# Predictions of a model fitted to DFT for real and hypothetical materials (not simulated directly)

| Formula | Method | Remark | Result |
|---|---|---|---|
| ZnSnF6(01-12)/rhombohedral Al2O3(01-12) stack, fit 2 | ML-r2SCAN+rVV10 with HSE06 band edges | - | valence band discontinuity ΔE_v (positive if higher in ZnSnF6) -1.40 eV |
| tetragonal GeO2(100)/ZnSnAs2(110) stack | ML-r2SCAN+rVV10 with HSE06 band edges | - | valence band discontinuity ΔE_v (positive if higher in GeO2) -3.26 eV |
| SiB3(110)/tetragonal ZrO2(101) stack | ML-r2SCAN+rVV10 with HSE06 band edges | - | valence band discontinuity ΔE_v (positive if higher in SiB3) 3.27 eV |
| LaInO3(100)/orthorhombic BiVO4(010) stack | ML-r2SCAN+rVV10 with HSE06 band edges | - | valence band discontinuity ΔE_v (positive if higher in LaInO3) 0.18 eV |
| NaCl(100)/CsCuO(100) stack | ML-r2SCAN+rVV10 with HSE06 band edges | - | valence band discontinuity ΔE_v (positive if higher in NaCl) -3.41 eV |
| CsF(110)/AlF3(01-12) stack, fit 2 | ML-r2SCAN+rVV10 with HSE06 band edges | - | valence band discontinuity ΔE_v (positive if higher in CsF) 5.54 eV |
| GaSe(0001) (P63/mmc)/AlGaAs2(112) [zincblende (110)] stack | ML-r2SCAN+rVV10 with HSE06 band edges | - | valence band discontinuity ΔE_v (positive if higher in GaSe) -0.08 eV |
| KMgF3(110)/MgSiN2(010) stack | ML-r2SCAN+rVV10 with HSE06 band edges | - | valence band discontinuity ΔE_v (positive if higher in KMgF3) -4.51 eV |
| AlInN2(100) [wurtzite (11-20)]/GdGaO3(100) stack | ML-r2SCAN+rVV10 with HSE06 band edges | 4f levels left out | valence band discontinuity ΔE_v (positive if higher in AlInN2) 1.98 eV |
| Fm-3m Rb2SnCl6(100) on F-43m TiPtSn(110) | ML-r2SCAN+rVV10 with HSE06 band edges | - | valence band discontinuity ΔE_v (positive if higher in Rb2SnCl6) -3.16 eV |
| CuGaS2(110)/WSe2(0001) stack | ML-r2SCAN+rVV10 with HSE06 band edges | - | valence band discontinuity ΔE_v (positive if higher in CuGaS2) -0.84 eV |
| Cu2ZnGeS4(001)/CaSc2O4(001) stack | ML-r2SCAN+rVV10 with HSE06 band edges | - | valence band discontinuity ΔE_v (positive if higher in Cu2ZnGeS4) 2.03 eV |
| RbO(011)/GeS(100) stack | ML-r2SCAN+rVV10 with HSE06 band edges | - | valence band discontinuity ΔE_v (positive if higher in RbO) 0.67 eV |
| KI(100)/Bi12SiO20(100) stack | ML-r2SCAN+rVV10 with HSE06 band edges | - | valence band discontinuity ΔE_v (positive if higher in KI) 0.37 eV |
| Mg2SiO4(100)/SnO2(100) stack, fit 2 | ML-r2SCAN+rVV10 with HSE06 band edges | - | valence band discontinuity ΔE_v (positive if higher in Mg2SiO4) 0.54 eV |
| F-43m AlP(110) on Cmc21 Cs2S3(010) | ML-r2SCAN+rVV10 with HSE06 band edges | - | valence band discontinuity ΔE_v (positive if higher in AlP) -0.89 eV |
| Cs2O(10-14)/Ge(100) stack | ML-r2SCAN+rVV10 with HSE06 band edges | - | valence band discontinuity ΔE_v (positive if higher in Cs2O) -1.24 eV |
| SrSnO3(010)/NiF2(110) stack | ML-r2SCAN+rVV10 with HSE06 band edges | - | valence band discontinuity ΔE_v (positive if higher in SrSnO3) 0.44 eV |
| C2/c SnNb2O6(100) on Pm-3m LaAlO3(110) | ML-r2SCAN+rVV10 with HSE06 band edges | - | valence band discontinuity ΔE_v (positive if higher in SnNb2O6) 1.78 eV |
| P63mc AlN(10-10) on Fd-3m Si(110) | ML-r2SCAN+rVV10 with HSE06 band edges | - | valence band discontinuity ΔE_v (positive if higher in AlN) -2.73 eV |
| BP(110)/Cs2PtS2(001) (Immm) stack | ML-r2SCAN+rVV10 with HSE06 band edges | - | valence band discontinuity ΔE_v (positive if higher in BP) -0.77 eV |
| C2/c Ba2ZnO3(010) on C2/m SrBi2O4(100) | ML-r2SCAN+rVV10 with HSE06 band edges | - | valence band discontinuity ΔE_v (positive if higher in Ba2ZnO3) 0.83 eV |
| Bi2Te3(0001)/BaSnO3(100) stack | ML-r2SCAN+rVV10 with HSE06 band edges | - | valence band discontinuity ΔE_v (positive if higher in Bi2Te3) 1.09 eV |
| Na2Se(111)/YOF(0001) stack | ML-r2SCAN+rVV10 with HSE06 band edges | - | valence band discontinuity ΔE_v (positive if higher in Na2Se) 2.83 eV |
| CaGeN2(110)/BaMg2Bi2(0001) stack | ML-r2SCAN+rVV10 with HSE06 band edges | - | valence band discontinuity ΔE_v (positive if higher in CaGeN2) -1.96 eV |
| Fm-3m AgCl(110) on Amm2 BaTiO3(100), fit 4 | ML-r2SCAN+rVV10 with HSE06 band edges | - | valence band discontinuity ΔE_v (positive if higher in AgCl) 1.39 eV |
| GaAs(110)/SrMg2Sb2(0001) stack | ML-r2SCAN+rVV10 with HSE06 band edges | - | valence band discontinuity ΔE_v (positive if higher in GaAs) -0.18 eV |
| ZnGa2O4(100)/RbHoSe2(10-14) stack | ML-r2SCAN+rVV10 with HSE06 band edges | 4f levels left out | valence band discontinuity ΔE_v (positive if higher in ZnGa2O4) -2.92 eV |
| InGaO3(0001)/SnO2(101) stack | ML-r2SCAN+rVV10 with HSE06 band edges | - | valence band discontinuity ΔE_v (positive if higher in InGaO3) -0.01 eV |
| Tb2O2Te(101)/BaTe(100) stack | ML-r2SCAN+rVV10 with HSE06 band edges | 4f levels left out | valence band discontinuity ΔE_v (positive if higher in Tb2O2Te) 0.32 eV |
| RbLuS2(10-11)/trigonal GeO2(10-11) stack | ML-r2SCAN+rVV10 with HSE06 band edges | - | valence band discontinuity ΔE_v (positive if higher in RbLuS2) 3.30 eV |
| Te(10-10)/CuGaSe2(101) stack | ML-r2SCAN+rVV10 with HSE06 band edges | - | valence band discontinuity ΔE_v (positive if higher in Te) 0.52 eV |